# Machine-learning estimates for materials that may not exist

We ran ML-r2SCAN with HSE06's shift on a-As20Ge17Se56Te7 (remark: a learned potential made the glass; this method failed a lab check) and found that its predicted optical gap E_opt from Tauc extrapolation is 1.51 eV.

We ran ML-r²SCAN on a film of Ir3Ta on amorphous HfO2 (remark: a learned potential made the glass; this method failed a lab check) and found that its effective work function (EWF) is 4.41 eV.

When AgSr3(CO3)4 in C2 (T = 300 K) is calculated with ML-r²SCAN, the isotopically pure lattice thermal conductivity is 1.21 W/m-K.

When the Ni3(PO4)2(110) surface in Cmce is calculated with ML-r2SCAN+U+rVV10, the surface energy is 1.31 J/m^2.

When K3Li2VB18F24 in R3 is calculated with ML-HSE, the predicted E_gap is 3.10 eV.

We ran ML-r2SCAN+rVV10 on InSnSbS in R3m and found that its Drude plasma energy ħΩ_p is 1.09 eV.

When SeCuSb in P63/mmc is calculated with ML-r2SCAN+rVV10 (remark: without LO-TO splitting), the top zone-centre optical mode is 206 cm-1.

When the Au2CuAs(10-11) surface in P63/mmc is calculated with ML-r²SCAN, the surface energy is 0.56 J/m^2.

We ran ML-HSE06 with spin–orbit coupling on the Al0.6875Ga0.3125P0.625Sb0.375/In0.6875Al0.3125As0.625P0.375 interface, pseudomorphic on InP(110) (remark: this method failed a lab check) and found that its CBM of In0.6875Al0.3125As0.625P0.375 relative to Al0.6875Ga0.3125P0.625Sb0.375 is -0.28 eV.

We ran ML-HSE on C18H20I2N4F6 in P-1 and found that its predicted E_gap is 4.13 eV.

We ran ML-r2SCAN+rVV10 with HSE06 band edges on Nb3Te(100)/cubic ZnS(100), coincidence cell 2 (remark: this method failed a lab check) and found that its Φ_Bn is 1.54 eV.

We ran ML-r²SCAN on NaVGe in P4/nmm and found that its shear modulus is 23.8 GPa.

When a-Ge14S53Si33 is calculated with ML-r2SCAN+D3 (remark: a learned potential made the glass), the predicted E_gap (excl. tail states) is 2.17 eV.

We ran ML-r2SCAN+U on CsCr2SnO8 in C2/m and found that its heat of formation is -1.85 eV atom⁻¹.

We ran ML-r2SCAN with HSE06's shift on amorphous B80Na20 oxide (remark: a learned potential made the glass; this method failed a lab check) and found that its predicted optical gap E_opt from Tauc extrapolation is 7.22 eV.

We ran ML-r2SCAN and r2SCAN+rVV10 on Ca(SH3)2(BH4)2 in P21/c and found that its ion-clamped dielectric constant is 2.64.

We ran ML-r²SCAN on the (111) surface of Hf2Ni2B3 in C2/m and found that its vacuum work function is 4.00 eV.

We ran ML-r2SCAN+rVV10 on a BaMoO3(110)/rhombohedral Al2O3(01-12) junction, coincidence cell 2 (remark: this method failed a lab check) and found that its work of separation is 1.56 J/m^2.

When P42/mnm FeF2(110) on P42/mnm SnO2(100) is calculated with ML-r2SCAN+rVV10 with HSE06 band edges, the VBM of FeF2 relative to SnO2 is 2.09 eV.

When amorphous Si48H37C15 at 2.199 g/cm³ is calculated with ML-r2SCAN+rVV10 (remark: a learned potential made the glass), the Young modulus is 98 GPa.

We ran ML-r2SCAN+U on a neutral v_O center in Be2VO3 in Immm (oxygen chemical potential at its upper limit) and found that its energy of formation is 6.61 eV.

We ran ML-r²SCAN on a film of GaPb on amorphous Al2O3 (remark: a learned potential made the glass; this method failed a lab check) and found that its effective work function (EWF) is 4.09 eV.

We ran ML-r2SCAN+rVV10 on a dilute Co impurity in C in P63/mmc and found that its enthalpy of solution from the pure element is 5.32 eV.

We ran ML-r²SCAN on the LiTiO2(110) surface in Imma and found that its surface energy is 1.05 J/m^2.